# Surrogate-model predictions for known or invented materials (not first-principles results)

Crystal & Theory & Remark & Result \\
\hline
β-Al0.5In0.25Ga1.25O3/β-Al0.75Ga1.25O3 on β-Al1.25In0.25Ga0.5O3(001) & an ML model of a dielectric-dependent hybrid+SOC & this method failed a lab check & hole barrier from the first layer into the second 0.14 eV \\
film of strontium selenide (100) [Fm$\bar{3}$m] on gallium oxide (10$\bar{1}$1) [R$\bar{3}$c], fit 2 & ML-r2SCAN+rVV10 & this method failed a lab check & work of separation 0.97 J/m² \\